ML-DFT (r2SCAN) gives largely disordered CaTi deposited on a-ZrO2, interfacial oxygen 4.5 nm⁻² (remark: a learned potential made the glass; this method failed a lab check) an EWF of 3.49 eV. ML-DFT (r2SCAN) predicts that Pd on amorphous HfSiO4 (remark: a learned potential made the glass; this method failed a lab check) has an EWF of 5.17 eV. ML-DFT (r2SCAN) gives Y3W deposited on a-HfSiO4 (remark: a learned potential made the glass; this method failed a lab check) an EWF of 3.70 eV. ML-DFT (r2SCAN) predicts that RuN on amorphous SiO2 (remark: a learned potential made the glass; this method failed a lab check) has an EWF of 4.18 eV. ML-DFT (r2SCAN) predicts that AuW deposited on a-SiO2 (remark: a learned potential made the glass; this method failed a lab check) has an EWF of 4.42 eV. ML-DFT (r2SCAN) predicts that crystalline W3Pt deposited on a-Al2O3 (remark: a learned potential made the glass; this method failed a lab check) has an EWF of 4.62 eV. ML-DFT (r2SCAN) predicts that crystalline Au3V on amorphous HfSiO4 (remark: a learned potential made the glass; this method failed a lab check) has an EWF of 4.85 eV. ML-DFT (r2SCAN) predicts that Ca3Ta deposited on a-ZrO2 (remark: a learned potential made the glass; this method failed a lab check) has an EWF of 3.54 eV.